# ML estimates for possibly hypothetical materials (not calculations)

When Ra2CrAsO6 (Immm) is calculated with ML-r2SCAN+U, the estimated minimum vertical gap between the valence and conduction bands is 1.47 eV.

We ran ML-r2SCAN on Na2SiAs2 (Ibam) and found that its universal elastic anisotropy index is 2.54.

We ran ML-r2SCAN+U+rVV10 on RbCoVCl6 (C2) and found that its E(next same-spin CB) − E(lowest CB) is 1.00 eV.

When Ca7Mn7Be3C21N23 (P-4) is calculated with ML-r2SCAN, the ∂E_g/∂p is -75 meV/GPa.

When Sr7V6Fe7Pd14Pt7 (Cmc2_1) is calculated with ML-r2SCAN, the largest principal plasma frequency is 2.43 eV.

When HfZr2Al (P4/mmm) is calculated with ML-r2SCAN, the ρλ product along the best axis is 13.1 ×10⁻¹⁶ Ω m².

When Fm-3m Al(111) on Pa-3 CuS2(100) is calculated with ML-r2SCAN+rVV10, the smallest cross-interface atomic separation is 2.27 Å.

We ran ML-r2SCANh, of the electrons alone, at long wavelengths on Rb2Cr2O7 (P-1) and found that its refraction index is 1.641.